Calculated results with some random noise added

* α-BeO, defect pair of a B atom occupying a Be lattice site and a B atom occupying a Be lattice site: approximate hybrid DFT (HSE06) (2+/0) thermodynamic transition level above the valence band edge 5.84 eV
* h-BN [P6_3/mmc], defect pair of a N antisite on the B site and a N antisite on the B site: approximate hybrid DFT (HSE06) (+/0) thermodynamic transition level above the valence band edge 1.67 eV
* monoclinic HfO2, defect pair of H in an interstitial position and a S atom occupying an O lattice site: approximate hybrid DFT (HSE06) (remark: a level of S_O–H_i may be missing) (3+/+) thermodynamic transition level above the valence band edge 1.92 eV
* 4H-SiC [P63mc], vanadium (V, which isn't a vacancy) on Si's site next to interstitial C: approximate hybrid DFT (HSE06) (remark: at or just beyond a band edge in HSE06) (−/2−) thermodynamic transition level above the valence band edge 3.56 eV
* β-Si3N4 [P6_3/m], defect pair of a Mg atom occupying a Si lattice site and a C atom occupying a N lattice site: approximate hybrid DFT (HSE06) (remark: C_N–Mg_Si can rearrange into a lower defect) (+/0) thermodynamic transition level above the valence band edge 0.54 eV
* GaN, defect pair of a B atom occupying a Ga lattice site and an As atom occupying a N lattice site: approximate hybrid DFT (HSE06) (+/0) thermodynamic transition level above the valence band edge 0.66 eV
* ZrHfO4 [Pc], defect pair of a Ti atom occupying a Hf lattice site and a C atom occupying an O lattice site, ordered mixed crystal: approximate hybrid DFT (HSE06) (remark: some electrons of C_O–Ti_Hf(-3) may be the host's own) (2−/3−) thermodynamic transition level above the valence band edge 5.33 eV
* theta-Al2O3, defect pair of a N atom occupying an O lattice site and a N atom occupying an O lattice site: approximate hybrid DFT (HSE06) (0/2−) thermodynamic transition level above the valence band edge 3.96 eV
* anatase TiO2 [I4_1/amd], defect pair of a N atom occupying an O lattice site and a Mg atom occupying a Ti lattice site: approximate hybrid DFT (HSE06) (remark: Mg_Ti–N_O(+5) has rearranged away from the named sites; Mg_Ti–N_O(+5) may not be converged) (5+/2+) thermodynamic transition level above the valence band edge 2.38 eV
* Ge, defect pair of Li in an interstitial position and a single vacancy: approximate hybrid DFT (HSE06) (remark: the atom fills the vacancy) (2−/3−) thermodynamic transition level above the valence band edge 1.1 eV
* HfSiO4 [I41/amd], B on Si's site next to Ti on Hf's site: approximate hybrid DFT (HSE06) (remark: the host may rearrange around B_Si–Ti_Hf(+1); the host may rearrange around B_Si–Ti_Hf(+2)) (2+/+) thermodynamic transition level above the valence band edge 0.43 eV
* hexagonal La2O3, O vacancy: approximate hybrid DFT (HSE06) (+/0) thermodynamic transition level above the valence band edge 4.18 eV
* wurtzite AlN [P63mc], S on N's site next to Y on Al's site: approximate hybrid DFT (HSE06) (remark: at or just beyond a band edge in HSE06) (0/−) thermodynamic transition level above the valence band edge 5.67 eV
* diamond cubic Si [Fd-3m], Au on Si's site next to Ge on Si's site: approximate hybrid DFT (HSE06) (0/−) thermodynamic transition level above the valence band edge 0.81 eV
* bixbyite In2O3 [Ia-3], defect pair of F in an interstitial position and a Ga atom occupying an In lattice site: approximate hybrid DFT (HSE06) (remark: Ga_In–F_i(+1) can rearrange into a lower defect; Ga_In–F_i(+1) is lower with its parts further apart; Ga_In–F_i can rearrange into a lower defect) (+/0) thermodynamic transition level above the valence band edge 0.49 eV
* tungstenite (WS2) [P6_3/mmc], defect pair of H in an interstitial position and an O atom occupying a S lattice site: approximate hybrid DFT (HSE06) (+/0) thermodynamic transition level above the valence band edge 1.68 eV
* α-quartz SiO2 [P3_221], defect pair of an O vacancy and a N atom occupying an O lattice site: approximate hybrid DFT (HSE06) (remark: N_O–v_O(+2) has rearranged away from the named sites; N_O–v_O(+1) has rearranged away from the named sites) (2+/+) thermodynamic transition level above the valence band edge 0.12 eV
* MgO, defect pair of H in an interstitial position and a Ti atom occupying a Mg lattice site: approximate hybrid DFT (HSE06) (3+/2+) thermodynamic transition level above the valence band edge 2.66 eV
* rhombohedral LaAlO3 [R-3c], N on O's site next to Sr on La's site: approximate hybrid DFT (HSE06) (−/2−) thermodynamic transition level above the valence band edge 2.11 eV
* GaAs, defect pair of a S atom occupying an As lattice site and an As antisite on the Ga site: approximate hybrid DFT (HSE06) (remark: at or just beyond a band edge in HSE06) (+/−) thermodynamic transition level above the valence band edge 1.62 eV
* ZnSe, defect pair of a Cl atom occupying a Se lattice site and a Cl atom occupying a Se lattice site: approximate hybrid DFT (HSE06) (remark: the host may rearrange around Cl_Se–Cl_Se(0)) (2+/0) thermodynamic transition level above the valence band edge 2.12 eV
* ZnTe, defect pair of a Cl atom occupying a Te lattice site and an Al atom occupying a Zn lattice site: approximate hybrid DFT (HSE06) (remark: the host may rearrange around Al_Zn–Cl_Te(0); Al_Zn–Cl_Te(-2) can rearrange into a lower defect; the host may rearrange around Al_Zn–Cl_Te(-2); Al_Zn–Cl_Te can rearrange into a lower defect) (0/2−) thermodynamic transition level above the valence band edge 2.11 eV
* m-ZrO2, defect pair of a Ge atom occupying a Zr lattice site and an Al atom occupying a Zr lattice site: approximate hybrid DFT (HSE06) (remark: the host may rearrange around Al_Zr–Ge_Zr(+1); the host may rearrange around Al_Zr–Ge_Zr(+2)) (2+/+) thermodynamic transition level above the valence band edge 0.42 eV
* 2H-MoS2, H in an interstitial position: approximate hybrid DFT (HSE06) (0/−) thermodynamic transition level above the valence band edge 1.18 eV